Machine-learning estimates, not calculations

Calculations on V3Sn(110) (Pm-3n) on top of InAs(110) (F-43m) with ML-predicted r²SCAN+rVV10 (remark: this method failed a lab check: work of separation) yield a work per unit area to separate the interface into two free surfaces of 3.3 J/m².
With ML-predicted r²SCAN+rVV10, we obtain for Pm-3m LaCd(111) on I4/mcm CuAl2(110) a work per unit area to separate the interface into two free surfaces of 2.3 J/m².
Calculations on CsF(100) (Fm-3m) on top of Rb2Te(111) (Fm-3m) with ML-predicted r²SCAN+rVV10 yield a work per unit area to separate the interface into two free surfaces of 0.2 J/m².
With ML-predicted r²SCAN+rVV10, we obtain for Ga-terminated 211 MAX-type Ti2GaC(0001) with a Pt(001) overlayer (remark: this method has passed no lab check, and failed one on pairs that react) a reversible work per unit area to separate the interface into two free surfaces of 4.9 J/m².
With ML-predicted r²SCAN+rVV10, we obtain for Zr3AlN(021) (Cmcm) on top of ZrS2(0001) (P-3m1) (remark: this method failed a lab check: work of separation) a work per unit area to separate the interface into two free surfaces of 1.9 J/m².
Calculations on RuO2(100) (P4_2/mnm) on top of PdCoO2(01-12) (R-3m) with ML-predicted r²SCAN+rVV10 yield a work per unit area to separate the interface into two free surfaces of 1.2 J/m².
With ML-predicted r²SCAN+rVV10, we obtain for Pt(111) (Fm-3m) on top of HgCdO2(11-1) (C2/m) (remark: this method failed a lab check: work of separation) a work per unit area to separate the interface into two free surfaces of 1.6 J/m².
Calculations on P-3m1 Ag2F(10-10) on Pm-3m FeRh(100) with ML-predicted r²SCAN+rVV10 yield a work per unit area to separate the interface into two free surfaces of 3.2 J/m².
Calculations on rock salt-type VC(001) with a K(110) overlayer with ML-predicted r²SCAN+rVV10 (remark: this method has passed no lab check, and failed one on pairs that react) yield a reversible work per unit area to separate the interface into two free surfaces of 0.8 J/m².
With ML-predicted r²SCAN+rVV10, we obtain for Fe3Al(100) (Fm-3m) on top of SrNbO3(101) (Pnma) a work per unit area to separate the interface into two free surfaces of 3.9 J/m².
With ML-predicted r²SCAN+rVV10, we obtain for Be(0001) (P6_3/mmc) on top of ScPd3(110) (Pm-3m) a work per unit area to separate the interface into two free surfaces of 3.8 J/m².
With ML-predicted r²SCAN+rVV10, we obtain for VB(010) (Cmcm) on top of Ti(0001) (P6_3/mmc) a work per unit area to separate the interface into two free surfaces of 5.3 J/m².
With ML-predicted r²SCAN+rVV10, we obtain for BeSe(100) (F-43m) on top of Li2Se(111) (Fm-3m) a work per unit area to separate the interface into two free surfaces of 0.8 J/m².
With ML-predicted r²SCAN+rVV10, we obtain for B-terminated aluminium diboride-type TaB2(0001) with a La(001) overlayer (remark: this method has passed no lab check, and failed one on pairs that react) a reversible work per unit area to separate the interface into two free surfaces of 3.7 J/m².
Calculations on MgB2(10-11) (P6/mmm) on top of Y5Si3(0001) (P6_3/mcm) with ML-predicted r²SCAN+rVV10 yield a work per unit area to separate the interface into two free surfaces of 2.7 J/m².
Calculations on LaRh(010) (Cmcm) on top of Ba2SnO4(001) (I4/mmm) with ML-predicted r²SCAN+rVV10 (remark: this method failed a lab check: work of separation) yield a work per unit area to separate the interface into two free surfaces of 1.6 J/m².
With ML-predicted r²SCAN+rVV10, we obtain for I4/mmm TiAl3(001) on Im-3m V(110) a work per unit area to separate the interface into two free surfaces of 4 J/m².
Calculations on TiC(100) (Fm-3m) on top of PtSn(10-10) (P6_3/mmc) with ML-predicted r²SCAN+rVV10 yield a work per unit area to separate the interface into two free surfaces of 1.4 J/m².
With ML-predicted r²SCAN+rVV10, we obtain for CuS(0001) (P6_3/mmc) on top of TiSi(001) (Pnma) a work per unit area to separate the interface into two free surfaces of 2.4 J/m².
Calculations on KF(100) (Fm-3m) on top of Al2O3(100) (C2/m) with ML-predicted r²SCAN+rVV10 yield a work per unit area to separate the interface into two free surfaces of 0.6 J/m².
With ML-predicted r²SCAN+rVV10, we obtain for ZrGe2(010) (Cmcm) on top of LaOCl(001) (P4/nmm) (remark: this method failed a lab check: work of separation) a work per unit area to separate the interface into two free surfaces of 0.3 J/m².
With ML-predicted r²SCAN+rVV10, we obtain for RuB2(100) (Pmmn) on top of HfS3(001) (P2_1/m) (remark: this method failed a lab check: work of separation) a work per unit area to separate the interface into two free surfaces of 1 J/m².
With ML-predicted r²SCAN+rVV10, we obtain for Ta2B(001) (I4/mcm) on top of Re(0001) (P6_3/mmc) a work per unit area to separate the interface into two free surfaces of 5.6 J/m².
With ML-predicted r²SCAN+rVV10, we obtain for YB2(10-11) (P6/mmm) on top of In(001) (I4/mmm) a work per unit area to separate the interface into two free surfaces of 1.8 J/m².
Calculations on NbB(010) (Cmcm) on top of V5Si3(100) (I4/mcm) with ML-predicted r²SCAN+rVV10 yield a work per unit area to separate the interface into two free surfaces of 6.2 J/m².
Calculations on Tm(0001) (P6_3/mmc) on top of IrSi(101) (Pnma) with ML-predicted r²SCAN+rVV10 yield a work per unit area to separate the interface into two free surfaces of 4 J/m².
With ML-predicted r²SCAN+rVV10, we obtain for Al3Sc(111) on Na2O(111) (antifluorite structure) (remark: this method failed a lab check: a work of adhesion's change between two substrates) a reversible work per unit area to separate the interface into two free surfaces of 0.5 J/m².
Calculations on P6/mmm ThNi2(10-11) on Fd-3m HfW2(110) with ML-predicted r²SCAN+rVV10 yield a work per unit area to separate the interface into two free surfaces of 4.2 J/m².
With ML-predicted r²SCAN+rVV10, we obtain for TaAs(001) (I4_1md) on top of NiMnSb(110) (F-43m) a work per unit area to separate the interface into two free surfaces of 3.3 J/m².
Calculations on Sr(10-10) (P6_3/mmc) on top of CaBr2(100) (Pnnm) with ML-predicted r²SCAN+rVV10 (remark: this method failed a lab check: work of separation) yield a work per unit area to separate the interface into two free surfaces of 0.4 J/m².
With ML-predicted r²SCAN+rVV10, we obtain for Fm-3m CoSi2(110) on Fd-3m Bi2Ir2O7(100) a work per unit area to separate the interface into two free surfaces of 2.1 J/m².
With ML-predicted r²SCAN+rVV10, we obtain for CaCO3(0001) (R-3c) on top of Ba3V2O8(0001) (R-3m) a work per unit area to separate the interface into two free surfaces of 0.6 J/m².